Predictions of a model fitted to DFT for materials that may not exist

ML-r2SCAN+rVV10 gives hexagonal MoP(0001) on a monoclinic La2SiO5(10-1) substrate (remark: this method failed a lab check) a work of separation (WoS) of 1.48 J m-2.
ML-r2SCAN+rVV10 gives SnSe(010) (Cmcm) on an orthorhombic Te2SO7(010) substrate (remark: this method failed a lab check) a work of separation (WoS) of 0.18 J m-2.
ML-r2SCAN+rVV10 gives cubic MgCu2(111) on an orthorhombic Zn2SnO4(010) [spinel (110)] substrate, coincidence cell 2 (remark: this method failed a lab check) a work of separation (WoS) of 3.13 J m-2.
ML-r2SCAN+rVV10 predicts that tetragonal Ir3Si(001) on a tetragonal LaCuOS(102) substrate (remark: this method failed a lab check) has a work of separation (WoS) of 2.08 J m-2.
ML-r2SCAN+rVV10 gives tetragonal PbTiO3(100) on a tetragonal SrAu2O4(100) substrate (remark: this method failed a lab check) a work of separation (WoS) of 1.77 J m-2.
ML-r2SCAN+rVV10 gives cubic Ni(110) on a cubic Bi12GeO20(110) substrate (remark: this method failed a lab check) a work of separation (WoS) of 1.74 J m-2.
ML-r2SCAN+rVV10 gives tetragonal SrWO4(001) on a rhombohedral KSmS2(10-14) substrate (remark: this method failed a lab check) a work of separation (WoS) of 0.69 J m-2.
ML-r2SCAN+rVV10 predicts that hexagonal LaCu2(0001) on a tetragonal CaZnF4(112) substrate (remark: this method failed a lab check) has a work of separation (WoS) of 1.49 J m-2.
ML-r2SCAN+rVV10 predicts that hexagonal Ru(0001) on a cubic Fe(100) substrate (remark: this method failed a lab check) has a work of separation (WoS) of 4.70 J m-2.
ML-r2SCAN+rVV10 predicts that cubic BAs(111)B on a cubic SnTe(111) substrate (remark: this method failed a lab check) has a work of separation (WoS) of 1.04 J m-2.
ML-r2SCAN+rVV10 gives cubic V3Sb(100) on a cubic RbI(100) substrate (remark: this method failed a lab check) a work of separation (WoS) of 0.62 J m-2.
ML-r2SCAN+rVV10 predicts that P63/mmc Zr(10-11) on I41/amd TiO2(112) (remark: this method failed a lab check) has a work of separation (WoS) of 2.90 J m-2.
ML-r2SCAN+rVV10 predicts that hexagonal SrAg5(11-21) on a cubic Au(111) substrate (remark: this method failed a lab check) has a work of separation (WoS) of 2.19 J m-2.
ML-r2SCAN+rVV10 gives orthorhombic SrIn2O4(100) on a trigonal SiO2(10-10) substrate, coincidence cell 2 (remark: this method failed a lab check) a work of separation (WoS) of 2.81 J m-2.
ML-r2SCAN+rVV10 gives orthorhombic MoO3(100) on an orthorhombic BaTiO3(100) substrate (remark: this method failed a lab check) a work of separation (WoS) of 0.57 J m-2.
ML-r2SCAN+rVV10 gives I41/a SrZnF4(001) on Cmce Bi2TeO6(010) (remark: this method failed a lab check) a work of separation (WoS) of 1.38 J m-2.